Rough figures, taken from calculations and perturbed at random

crystal, case, theory, (-/2-) CTL above the VBM [eV]
monoclinic zirconia, vacancy-gallium pair (V_O–Ga_Zr), approximate HSE06, 5.26